ML estimates for materials that may not exist.

crystal & method & remark & n-type Schottky barrier [eV] \\
\hline
tantalum nitride (100)/ML bismuth oxychloride contact & ML-r2SCAN+rVV10 with HSE06 band edges & this method failed a lab check & -0.64 \\
tantalum nitride (110)/ML bismuth oxybromide contact & ML-r2SCAN+rVV10 with HSE06 band edges & this method failed a lab check & -0.52 \\
chromium (110)/ML germanium selenide contact & ML-r2SCAN+rVV10 with HSE06 band edges & this method failed a lab check & 1.04 \\
lead (110)/ML bismuth selenide contact & ML-r2SCAN+rVV10 with HSE06 band edges & this method failed a lab check & -0.84 \\
Ta$_{2}$Se/ML indium monoselenide contact & ML-r2SCAN+rVV10 with HSE06 band edges & this method failed a lab check & 0.06 \\
niobium carbide (100)/ML zirconium disulfide contact & ML-r2SCAN+rVV10 with HSE06 band edges & this method failed a lab check & 0.31 \\
tantalum (110)/ML bismuth selenide contact & ML-r2SCAN+rVV10 with HSE06 band edges & this method failed a lab check & -0.37 \\
titanium nitride (100)/ML tin selenide contact & ML-r2SCAN+rVV10 with HSE06 band edges & this method failed a lab check & 0.09 \\
ruthenium (10$\bar{1}$0)/ML tin monosulfide contact & ML-r2SCAN+rVV10 with HSE06 band edges & this method failed a lab check & 0.50 \\
bismuth (01$\bar{1}$2)/ML h-BN contact & ML-r2SCAN+rVV10 with HSE06 band edges & this method failed a lab check & 2.90 \\
Ti$_{3}$C$_{2}$Cl$_{2}$/ML zirconium disulfide contact & ML-r2SCAN+rVV10 with HSE06 band edges & this method failed a lab check & 0.25 \\
1T-TaS$_{2}$/ML bismuth telluride contact & ML-r2SCAN+rVV10 with HSE06 band edges & this method failed a lab check & 0.06 \\
nickel (111)/ML hafnium diselenide contact & ML-r2SCAN+rVV10 with HSE06 band edges & this method failed a lab check & 0.23 \\
zirconium silicon sulfide/ML gallium selenide contact & ML-r2SCAN+rVV10 with HSE06 band edges & this method failed a lab check & 1.49 \\
monolayer SnS2 on Ni(111) & ML-r2SCAN+rVV10 with HSE06 band edges & this method failed a lab check & 0.33 \\
nickel (111)/ML gallium selenide contact & ML-r2SCAN+rVV10 with HSE06 band edges & this method failed a lab check & 0.86 \\
purple plague (111)/ML platinum diselenide contact & ML-r2SCAN+rVV10 with HSE06 band edges & this method failed a lab check & 0.88 \\
monolayer PtTe2 on NbC(100) & ML-r2SCAN+rVV10 with HSE06 band edges & this method failed a lab check & 0.50 \\
vanadium (110)/ML antimony telluride contact & ML-r2SCAN+rVV10 with HSE06 band edges & this method failed a lab check & -0.18 \\
zirconium silicon telluride/ML gallium(II) sulfide contact & ML-r2SCAN+rVV10 with HSE06 band edges & this method failed a lab check & 1.33 \\
tantalum diselenide/ML zirconium nitride chloride contact & ML-r2SCAN+rVV10 with HSE06 band edges & this method failed a lab check & 0.99 \\
niobium carbide (100)/ML MoSi$_{2}$N$_{4}$ contact & ML-r2SCAN+rVV10 with HSE06 band edges & this method failed a lab check & 0.05 \\
monolayer Sb2Te3 on Pd(111) & ML-r2SCAN+rVV10 with HSE06 band edges & this method failed a lab check & 0.02 \\
iridium (110)/ML gallium telluride contact & ML-r2SCAN+rVV10 with HSE06 band edges & this method failed a lab check & 0.85 \\